Machine-learning estimates, not calculations

Compound & Space group & Case & Theory & Result \\
\hline
monoclinic HfO2 & P21/c & interstitial C next to interstitial Cu & ML-estimated HSE06 & complex binding energy for C_{i}^{2-} + Cu_{i}^{-} -> (C_{i}–Cu_{i})^{3-} (isolated defects minus complex) 0.93 eV \\
4H-SiC & P63mc & substitutional vanadium on the C site adjacent to interstitial vanadium & ML-HSE06 & complex binding energy for vanadium_{C}^{+} + vanadium_{i}^{3+} -> (vanadium_{C}–vanadium_{i})^{4+} (isolated defects minus complex) -0.25 eV \\